Predictions of a model fitted to DFT for possibly hypothetical materials:

1. Y$_2$TeS$_2$ (R3m, rhombohedral), tellurium antisite on the yttrium site (TeY): ML-DD-RSH-CAM (remark: further charges may be stable) ε(+/0) − E$_v$ 1.04 eV
2. Rb18Ti4O17 (P-1), N on O's site: ML-DFT-HSE06 (remark: further charges may be stable) ε(+/0) − E$_v$ 0.51 eV
3. yttrium niobate (Cmcm, orthorhombic), nitrogen-on-oxygen substitution (NO): ML-DFT-HSE06 (remark: further charges may be stable) ε(+/0) − E$_v$ 1.42 eV
4. HgCdSeS (R3m), F on S's site: ML-r2SCAN+rVV10 with HSE06 band edges (remark: further charges may be stable) ε(+/0) − E$_v$ 0.66 eV
5. strontium indate (Pnma, orthorhombic), lanthanum-on-strontium substitution (LaSr): ML-DFT-HSE06 (remark: further charges may be stable) ε(+/0) − E$_v$ 3.50 eV
6. CsGa$_3$Se$_5$ (P2$_1$/c, monoclinic), hydrogen at an interstitial site (H$_{\mathrm{i}}$): ML-DFT-HSE06 (remark: further charges may be stable) ε(+/0) − E$_v$ 1.67 eV
7. CsKS (Pnma, orthorhombic), uranium-on-potassium substitution (UK): ML-DFT-HSE06 (remark: further charges may be stable) ε(+/0) − E$_v$ 3.11 eV
8. Mg$_{13}$Si$_2$Sb$_2$As$_4$ (P2$_1$/c, monoclinic), iron-on-magnesium substitution (FeMg): ML-r2SCAN+rVV10 with HSE06 band edges (remark: further charges may be stable) ε(+/0) − E$_v$ 0.25 eV
9. SrLaMnNbO$_6$ (P2$_1$, monoclinic), manganese antisite on the lanthanum site (MnLa): ML-r2SCAN with HSE06 band edges (remark: further charges may be stable) ε(+/0) − E$_v$ 0.93 eV
10. GeO2 (P21/c), interstitial Ge: ML-DFT-HSE06 (remark: further charges may be stable) ε(+/0) − E$_v$ 3.84 eV
11. NaHg$_2$GaS$_4$ (R3, rhombohedral), gallium antisite on the mercury site (GaHg): ML-r2SCAN with HSE06 band edges (remark: further charges may be stable) ε(+/0) − E$_v$ 1.94 eV
12. Zn$_3$S$_2$Se (Cc, monoclinic), selenium self-interstitial (Se$_{\mathrm{i}}$): ML-DFT-HSE06 (remark: further charges may be stable) ε(+/0) − E$_v$ 0.64 eV